Estimates, from a fitted model

Columns: ML-estimated formation enthalpy [eV per atom]; ML-estimated Vickers hardness [GPa]; ML-estimated volume per atom [Å³]; ML-estimated bulk modulus B [GPa]; ML-estimated Debye temperature [K]
BaSr3SiP4: -1.16, 3.86, 27.7, 45.6, 280
Li6Ce3Sb5: -0.98, 2.96, 24.3, 43.9, 262
copper diiodide (CuI2): -0.23, 0.79, 32.1, 17.6, 134
Ti3Co2Ni2Sb2As: -0.60, 6.8, 15.17, 134, 340
P2Au: -0.13, 5.2, 18.55, 94, 284
Li15MnV2N9: -0.82, 5.9, 9.52, 82, 656
PtAu3: 0.02, 1.30, 16.31, 196, 178
KMnO2: -2.01, 4.99, 13.19, 89, 475
Ce3Si4: -0.76, 5.6, 22.7, 79, 317
Mn3CoTe6O19: -1.42, 5.4, 13.33, 72, 343
TaAgBr4O: -1.25, 1.59, 25.8, 18.8, 126
Li0.3Ag0.7I (F-43m, No. 216): -0.62, 0.479, 32.9, 18.5, 103
Li4Eu5Cr2: -0.01, 0.53, 30.7, 15.8, 158
Gd3NbO7: -3.59, 7.9, 13.64, 132, 422
Zn3RbB2BrO9: -1.79, 4.79, 14.05, 48.7, 327
Ba2Nb2O7: -3.18, 6.1, 14.53, 94, 372